Machine-learning estimates for real and hypothetical materials (not first-principles results)

formula & symmetry & case & theory & surface energy [J/m²] \\
\hline
Rb4Si4C3 & P21 & (100) surface & ML-r²SCAN & 0.16 \\